Surrogate-model predictions

Crystal, Space group, System, Method, Remark, Result
monoclinic ZrO2, P21/c, Ga on Zr's site next to Te on O's site, ML-estimated HSE06, shallow levels aren't counted, (3+/+) transition level below the conduction band 3.68 eV
α-BeO, -, Mo substituting for Be paired with a Co interstitial defect, ML-HSE06, shallow levels aren't counted, (4+/3+) transition level above the valence band 2.47 eV